Estimates for ideal, clean interfaces

compound & method & remark & result \\
\hline
K(110) covered by Ta$_2$Se(001) & estimated r2SCAN+rVV10 & - & work of interfacial separation 0.67 J m⁻² \\
Se(10$\bar{1}$0) covered by WC(11$\bar{2}$0) & estimated r2SCAN+rVV10 & this method failed a lab check: work of separation & work of interfacial separation 2.81 J m⁻² \\
P6/mmm NbB2(0001) on R-3 ScCl3(0001) & estimated r2SCAN+rVV10 & this method failed a lab check: work of separation & work of interfacial separation 0.47 J m⁻² \\
PrHg(110) covered by VNi$_3$(112) & estimated r2SCAN+rVV10 & - & work of interfacial separation 2.95 J m⁻² \\
NdPt$_2$(110) covered by V$_3$Si(110) & estimated r2SCAN+rVV10 & - & work of interfacial separation 4.36 J m⁻² \\
Im-3m Fe(110) on Fd-3m ScNi2(111) & estimated r2SCAN+rVV10 & - & work of interfacial separation 4.31 J m⁻² \\
RbErS$_2$(0001) covered by MnIr(110) & estimated r2SCAN+rVV10 & this method failed a lab check: work of separation & work of interfacial separation 0.37 J m⁻² \\
Zn(0001) on Ta-ended Ta2N(10−11) (ε-Fe2N structure) & estimated r2SCAN+rVV10 & this method has passed no lab check, and failed one on pairs that react & work of separation (WoS) 3.43 J m⁻² \\
Fm-3m Pt(110) on Pca21 Bi2MoO6(120) & estimated r2SCAN+rVV10 & this method failed a lab check: work of separation & work of interfacial separation 1.39 J m⁻² \\
monoclinic HfZrO$_4$(001) [ferroelectric hafnia (100)] covered by Co$_2$Si(100) & estimated r2SCAN+rVV10 & this method failed a lab check: work of separation & work of interfacial separation 2.12 J m⁻² \\
Hf(0001) on GaN(10−10) (wurtzite structure) & estimated r2SCAN+rVV10 & this method failed its lab check & work of separation (WoS) 3.12 J m⁻² \\
UO$_3$(110) covered by As$_2$Se$_3$(010) & estimated r2SCAN+rVV10 & - & work of interfacial separation 0.37 J m⁻² \\
P63/mmc Mg(0001) on Fm-3m ScAs(100) & estimated r2SCAN+rVV10 & - & work of interfacial separation 1.13 J m⁻² \\
ThTe(111) covered by TaSi$_2$(0001) & estimated r2SCAN+rVV10 & - & work of interfacial separation 2.59 J m⁻² \\
SrTiN$_2$(001) covered by LaGa$_2$(10$\bar{1}$2) & estimated r2SCAN+rVV10 & this method failed a lab check: work of separation & work of interfacial separation 1.01 J m⁻² \\
Im-3m K(110) on P-3m1 Ti2O(01-11) & estimated r2SCAN+rVV10 & - & work of interfacial separation 0.62 J m⁻² \\